ML estimates for known or invented materials (not calculations).

WTaCsN4 (P-3m1, No. 164) by ML-HSE06 => predicted band gap Eg 2.57 eV
SnHf2O5 (P-1, No. 2) by ML-HSE06 => predicted band gap Eg 2.52 eV
In3GaNi4Te6S2 (P4mm) by ML-HSE06 => predicted band gap Eg 0.00 eV
Zr2HfN4 (Pnma, No. 62) by ML-HSE06 => predicted band gap Eg 1.07 eV
VTaO3F4 (P3m1, No. 156) by ML-DD-r2SCANH with spin-orbit coupling => predicted band gap Eg 6.19 eV
ZrSm2S5 (Pnma, No. 62) by ML-evGW0 (remark: 4f levels left out) => predicted band gap Eg 2.36 eV
Al2Ba6O9 (I4/m, No. 87) by ML-HSE06 => predicted band gap Eg 4.45 eV
CrRhTe6 (P-1, No. 2) by ML-HSE06 => predicted band gap Eg 0.00 eV
Zn9Ge8Ta2O30 (R3, No. 146) by ML-DD-r2SCANH with spin-orbit coupling => predicted band gap Eg 5.56 eV
La5As2O10Br (P-3, No. 147) by ML-HSE06 => predicted band gap Eg 4.58 eV
RuPdSb (F-43m, No. 216) by ML-G0W0 with spin-orbit coupling => predicted band gap Eg 0.40 eV
In2SeAs (R3m, No. 160) by ML-HSE06 => predicted band gap Eg 0.00 eV
LiAuN4O12 (I-4, No. 82) by ML-HSE06 => predicted band gap Eg 3.89 eV
Cu2S3 (C2, No. 5) by ML-DD-r2SCANH => predicted band gap Eg 0.83 eV
InSbSeS2 (P2_1/m, No. 11) by ML-G0W0 with spin-orbit coupling => predicted band gap Eg 1.68 eV
Pb2AlNbO6 (Fm-3m) by ML-HSE06 => predicted band gap Eg 3.58 eV
VK2SbSe2S3 (Pm, No. 6) by ML-HSE06 => predicted band gap Eg 2.22 eV
CaMgGa2C2O8 (P2/m) by ML-G0W0 with spin-orbit coupling => predicted band gap Eg 6.69 eV
H10S3O6 (P2_1/c, No. 14) by ML-HSE06 => predicted band gap Eg 5.74 eV
Pa2Ag2BaS7 (I4/mmm, No. 139) by ML-HSE06 => predicted band gap Eg 1.21 eV
CaCs2SiTe2S2 (Fmm2, No. 42) by ML-HSE06+D3 => predicted band gap Eg 2.67 eV
ScAuBi2O6 (Pmc2_1, No. 26) by ML-HSE06 => predicted band gap Eg 2.28 eV
ZrMgY2Sr2Rb2Se9 (P-1, No. 2) by ML-HSE06 => predicted band gap Eg 2.22 eV
SnSb2Se5 (R-3m, No. 166) by ML-HSEsol => predicted band gap Eg 0.00 eV